Predictions of a model fitted to DFT for real and hypothetical materials (not simulated directly).

We ran ML-r²SCAN+rVV10 with HSE06 band edges on trigonal SrZn2P2(10-11)/orthorhombic CaBr2(110), lattice match 2 and found that its valence band step from the substrate to the film is 3.6 eV.

When orthorhombic CuSbS2(001)/orthorhombic Sr2PdO3(001) is calculated with ML-r²SCAN+rVV10 with HSE06 band edges, the valence band step from the substrate to the film is -0.2 eV.

When rhombohedral GeSb2Te4(0001)/hexagonal ZnO(0001)A is calculated with ML-r²SCAN+rVV10 with HSE06 band edges, the valence band step from the substrate to the film is 2.1 eV.

We ran ML-r²SCAN+rVV10 with HSE06 band edges on cubic NaF(100)/rhombohedral NiCl2(0001) and found that its valence band step from the substrate to the film is -0.3 eV.

We ran ML-r²SCAN+rVV10 with HSE06 band edges on C2/m AlNbO4(001) on I-42d CaGeN2(100) and found that its valence band step from the substrate to the film is -2.3 eV.

We ran ML-r²SCAN+rVV10 with HSE06 band edges on tetragonal Cu2HgGeS4(110)/trigonal SrZn2As2(0001) and found that its valence band step from the substrate to the film is -0.7 eV.

When trigonal La2O3(0001)/triclinic In4Sn3O12(100) is calculated with ML-r²SCAN+rVV10 with HSE06 band edges, the valence band step from the substrate to the film is 0.9 eV.

When tetragonal CuAlS2(101)/cubic CrN(100) is calculated with ML-r²SCAN+rVV10 with HSE06 band edges, the valence band step from the substrate to the film is -0.3 eV.

We ran ML-r²SCAN+rVV10 with HSE06 band edges on cubic CdSe(110)/delafossite CuCrO2(1-102) and found that its valence band step from the substrate to the film is 0.0 eV.

We ran ML-r²SCAN+rVV10 with HSE06 band edges on C2/m As2Te3(201) on Amm2 BaTiO3(010) and found that its valence band step from the substrate to the film is 2.0 eV.

We ran ML-r²SCAN+rVV10 with HSE06 band edges on Fm-3m Ar(111) on F-43m CdS(111)A and found that its valence band step from the substrate to the film is -5.2 eV.

We ran ML-r²SCAN+rVV10 with HSE06 band edges on R-3m Sr2NBr(0001) on Imma Zn2SnO4(001) [spinel (100)] and found that its valence band step from the substrate to the film is 0.8 eV.

We ran ML-r²SCAN+rVV10 with HSE06 band edges on trigonal BaMg2As2(0001)/orthorhombic YCuS2(001), lattice match 3 and found that its valence band step from the substrate to the film is 1.4 eV.

When I41/amd TiO2(112) on P63/mmc WS2(0001) is calculated with ML-r²SCAN+rVV10 with HSE06 band edges, the valence band step from the substrate to the film is -3.1 eV.

When tetragonal LaOF(001)/tetragonal AlInAs2(100) [zincblende (110)] is calculated with ML-r²SCAN+rVV10 with HSE06 band edges, the valence band step from the substrate to the film is -3.0 eV.

We ran ML-r²SCAN+rVV10 with HSE06 band edges on P-3m1 BaMg2P2(0001) on Cmc21 HfGeTe4(010) and found that its valence band step from the substrate to the film is -0.1 eV.